# A fitted model's guesses for real and hypothetical materials

Calculations on Ta₄Ga₂N in Pbam, orthorhombic with ML-r²SCAN+rVV10 yield a minimum plasma frequency of 2.19 eV. With ML-r2SCAN, we obtain for Co3Ni5Sn6Ir11 in P6/mmm a minimum plasma frequency of 2.13 eV. Calculations on Y₃Rh₄Bi₄ in Immm, orthorhombic with ML-r2SCAN yield a minimum plasma frequency of 2.10 eV. With ML-r2SCAN, we obtain for SrPt₂ZnIn in I4̄m2, tetragonal a minimum plasma frequency of 5.25 eV. With ML-r2SCAN, we obtain for NbRhPt4 in Fddd a minimum plasma frequency of 3.16 eV. With ML-r2SCAN, we obtain for YGe in Imm2, orthorhombic a minimum plasma frequency of 2.11 eV. Calculations on Ca3Co22Ni8B8 in P-3 with ML-r2SCAN yield a minimum plasma frequency of 2.07 eV. With ML-r2SCAN, we obtain for TaSnRu2 in Pnma a minimum plasma frequency of 1.56 eV. Calculations on Y₄InSnN in Cmcm, orthorhombic with ML-r2SCAN yield a minimum plasma frequency of 1.02 eV. Calculations on Ca₃Cu₂Ag₄ in C2/m, monoclinic with ML-r2SCAN yield a minimum plasma frequency of 4.30 eV. With ML-r2SCAN, we obtain for Y2CoNiC in P21/m a minimum plasma frequency of 1.40 eV. Calculations on Mg2Co6Au in P42/mnm with ML-r2SCAN yield a minimum plasma frequency of 4.48 eV.